Formula	Symmetry	Functional	Adsorption energy of S by HSE06 [eV]
(101) monoclinic Cu2CdSiS4 surface	P2/c, no. 13	an ML model of the study of adsorption in HSE06 (starting from r2SCAN+rVV10's structures)	0.80